Estimates for ideal, clean interfaces

Task: estimate the ML-r²SCAN+rVV10 result for C15 NdMg2(110) on tetragonal AlInAs2(100) [zincblende (110)] (remark: this method failed a lab check: work of separation).
Answer: separation work 1.9 J/m^2

Q: What does ML-r²SCAN+rVV10 give for Fm-3m KF(100) on P4/nmm BiOF(001)?
A: The separation work is 0.5 J/m^2.

Task: estimate the ML-r²SCAN+rVV10 result for orthorhombic Ta3N5(001) on trigonal SnSe2(0001).
Answer: separation work 0.6 J/m^2

Task: estimate the ML-r²SCAN+rVV10 result for cubic Ca3BiN(110) on hexagonal AlN(11-20).
Answer: separation work 1.3 J/m^2

Q: What does ML-r²SCAN+rVV10 give for Fm-3m NdS(100) on Pm-3m RbCaF3(100) (remark: this method failed a lab check: work of separation)?
A: The separation work is 0.7 J/m^2.

Q: What does ML-r²SCAN+rVV10 give for Fm-3m Co(110) on P3121 GeO2(10-10) (remark: this method failed a lab check: work of separation)?
A: The separation work is 2.5 J/m^2.

Task: estimate the ML-r²SCAN+rVV10 result for orthorhombic Nb2C(100) on cubic SrO(100) (remark: this method failed a lab check: work of separation).
Answer: separation work 1.3 J/m^2

Task: estimate the ML-r²SCAN+rVV10 result for Pnnm PtGe2(110) on P4/mmm BaNb4O6(001).
Answer: separation work 0.9 J/m^2